Estimates, from a fitted model

# ML-estimated electrical resistivity [μΩ cm]; ML-estimated room-temperature thermal conductivity [W/(m K)]; ML-estimated mean atomic volume [Å³]; ML-estimated formation enthalpy [eV/atom]
Fe₃Ge₂S₂ 350 2.78 14.37 -0.36
Cu₂NiS₃ 170 5.5 16.35 -0.33
Yb₇Co₃ 79 1.36 26.6 -0.14
Eu₃Co₄Sn₁₃ 80 7.3 22.3 -0.37
Ca2Fe3Ir 100 10.8 17.59 -0.12
Mn3Se4 541 1.52 20.8 -0.67
Sc₃Ga₃Fe₁₀Co 110 10.4 13.77 -0.31
Ta₄Rh₂O 210 5.1 14.84 -0.9
CuNb₂O₄ 200 2.93 11.74 -2.3
La₇Pt₀.₇₅Ir₂.₂₅ (P6₃mc) 210 0.71 29.7 -0.66
SrAgPd₃ (Cmcm) 14 55 19.04 -0.41
PrAl₁.₄₅Si₀.₅₅ 62 14.9 22.3 -0.68
Eu₃Ru 150 2.63 33.4 -0.14
Pd₀.₈Pt₀.₂ 13 61 14.79 -0.02
TbTlSn 60 13.5 26.2 -0.55
RbNi₂S₂ 180 4.12 19.69 -0.74
Ca₄NdCu₁₉ 14 55 15.82 -0.12
Cr3SiN 150 7.4 11.03 -0.43
HoTi6O6 130 3.92 11.47 -2.8
HfIrGe 210 6.5 16.37 -0.9
Ba₃Al₂Si₃ 150 3.62 29.3 -0.47
NaGaGe 340 2.96 22.2 -0.22
Ba₃Sb 190 1.77 44.6 -0.75
CeAgAl₂.₉₆Ga₀.₀₄ 35 23.7 20.5 -0.44
Ta11Si8 66 17.2 15.48 -0.57
Ti1.9Si0.1N 90 14.3 12.12 -1.4
Ti₅Ge₄ 160 3.66 16.01 -0.73
NdAl₁.₄₂Si₀.₅₈ (I4₁/amd) 64 13.2 21.8 -0.67
V₀.₈₇Al₀.₁₃ 120 11.7 14.00 -0.12
NdAuRh₃ 44 18.6 17.23 -0.45
SmIrAl3 68 13.6 18.16 -0.8
Tb₃Re₃P₇ 130 9.4 17.15 -0.9